Estimated by a model fitted to DFT

According to ML-predicted HSE06, a single Bi atom replacing C adjacent to the Cl-on-C substitution in 4H-SiC (remark: shallow levels aren't counted) has a transition level below conduction band (+2/+1) of 0.89 eV.

According to ML-predicted HSE06, gold migration by the interstitial mechanism in HfO2 (space group Pca21) (polar orthorhombic, charge +2) has a migration enthalpy of 1.81 eV.